Machine-learning estimates, not calculations

Compound  Theory  Remark  W_sep [J m⁻²]
film of SrCO3(001) on CsAgO(101)  estimated r2SCAN+rVV10  -  0.59
TiAl(101)–TaSi2(0001) interface  estimated r2SCAN+rVV10  this method has passed no lab check, and failed one on pairs that react  4.32
film of FePd(001) on LaPb3(110)  estimated r2SCAN+rVV10  -  2.16
film of YZn(100) on Ba3As14(011)  estimated r2SCAN+rVV10  this method failed a lab check: work of separation  1.63
film of HoTl(110) on LaCd(110)  estimated r2SCAN+rVV10  -  2.03
film of SrMg2As2(10-11) on TeO2(100)  estimated r2SCAN+rVV10  -  0.93
film of Mo(110) on ScVO4(110)  estimated r2SCAN+rVV10  this method failed a lab check: work of separation  1.98
Zn(0001)–CdF2(110) interface  estimated r2SCAN+rVV10  this method failed a lab check: a work of adhesion's change between two substrates  0.88
film of PtSe2(0001) on hexagonal Si3N4(0001)  estimated r2SCAN+rVV10  this method failed a lab check: work of separation  0.75
film of TiTe2(0001) on RhSi(110)  estimated r2SCAN+rVV10  -  0.67
film of tetragonal HfO2(101) on Mg3NF3(100)  estimated r2SCAN+rVV10  -  1.33
film of Li2PdO2(001) on ZnTe(110)  estimated r2SCAN+rVV10  -  0.28
I4/m Zr5Te4(110) on P63/mmc Mg(10-11)  estimated r2SCAN+rVV10  -  1.02
film of YB12(100) on Al(100)  estimated r2SCAN+rVV10  -  3
film of hexagonal Co(10-11) on Sr2Sn(100)  estimated r2SCAN+rVV10  this method failed a lab check: work of separation  1.62
film of Na(110) on ScPt(110)  estimated r2SCAN+rVV10  -  1.06